Neural-network predictions for materials that may not exist (not simulated directly).

crystal, symmetry, system, theory, remark, result
Cs₄TeS, P4/mmm, -, ML-r²SCAN+rVV10, -, effective mass of holes 3 m_e
Fe₄AlGeO₈, R3, "(022̄1) surface, from the bulk band edges", ML-r²SCAN, -, IP 4.9 eV
Hf₅Ge₃ on a GaN (0001) substrate, -, -, ML-r²SCAN, -, interfacial energy 0.6 J m⁻²
rock salt-type NbC (110) with a Tl (0001) overlayer, -, -, ML-r²SCAN+rVV10, this method failed a lab check, interface separation energy 1.9 J m⁻²
NbCrCo₂, F4̄3m, -, ML-r²SCAN, -, bulk elastic modulus 181 GPa
P4/nmm WO3(001) on Im-3m W(110), -, -, ML-r²SCAN+rVV10, this method failed a lab check, work of separation per unit area 2.1 J m⁻²
Mn6GeAs4P, Pm-3m, "neutral As vacancy, As-rich", ML-r²SCAN+rVV10, -, defect formation energy 1.7 eV
K₂Tb₃In₂Sn₅Te₁₀, P3̄m1, -, ML-PBEsol, -, bulk elastic modulus 35 GPa
crystalline Ti3HfN4 on amorphous HfO2, -, -, ML-r²SCAN, a learned potential made the glass, work of separation W_sep without relaxation 2.0 J m⁻²
Ba₃AlF₉, Pnma, "H in an interstitial position, in the growth that favours it most", ML-r²SCAN with HSE06 band edges, further charges may be stable, formation energy with the Fermi level at midgap 1.2 eV
Ca₂AgBiS₄, Fmm2, "Fe replacing Ca, in the growth that favours it most", ML-r²SCAN with HSE06 band edges, further charges may be stable, formation energy with the Fermi level at midgap 0.8 eV
NaHB₂N₂, P6₃/mmc, -, ML-DD-r²SCANH, -, predicted bandgap 5.4 eV
Cs₃Tl₃BiSe₈, C2/c, "(Bi_Se + Se_Bi) defect complex, charge: 0", ML-r²SCAN+rVV10, -, defect formation energy E_form of a closely spaced antisite pair 1.3 eV
Zr₃Au on a β-Ga₂O₃ (2̄01) substrate, -, -, ML-r²SCAN, -, interfacial energy -4.3 J m⁻²
a-Se₀.₇₄Bi₀.₁Si₀.₀₈Ag₀.₀₈, -, -, ML-r²SCAN, a learned potential made the glass, low-frequency dielectric constant 15
La₂HfGeSe₆, I4̄m2, -, ML-r²SCAN+rVV10, -, effective mass of holes 0.5 m_e